crystal	functional	remark	result
melt-quenched amorphous HfTi (atomic ratio Hf:Ti = 72:28, density 2.971 g/cm³)	ML-r2SCAN	a learned potential made the glass	low-frequency dielectric constant 17.5
BaS(100)/MnF$_2$(100) heterojunction	ML-r2SCAN+rVV10 with HSE06 band edges	-	valence band offset ΔE$_v$ (positive if lower in MnF$_2$) 1.12 eV